Surrogate-model predictions

With estimated r2SCAN+rVV10, we obtain for I-42d AgAlTe2(101) on Fm-3m NaI(110) a work of separation of 0.31 J/m².
With estimated r2SCAN+rVV10, we obtain for the Al2O3(01−12) (corundum structure)–Na(110) interface (remark: this method failed a lab check: a work of adhesion's change between two substrates) a work of separation of 0.66 J/m².